Surrogate-model predictions

monoclinic HfO2, sodium interstitial beside a silicon atom occupying a hafnium site
functional: ML-HSE06
binding energy (positive if they attract) (Fermi level at mid-gap): 0.88 eV

monoclinic ZrO2, F replacing an O atom paired with Se substituting for O
functional: ML-estimated HSE06
energy lowering upon pairing, F_O(+1) + Se_O(+2) → F_O–Se_O(+3): -0.12 eV

4H-SiC, single O interstitial paired with Nb at a site normally held by C at nearest-neighbour distance
functional: ML-HSE06
binding energy when E_F lies at mid-gap: 1.05 eV

c-Si, As-on-Si substitution and Cl occupying one Si site on neighbouring sites
functional: ML-predicted HSE06
charge-neutral pair binding energy: 1.52 eV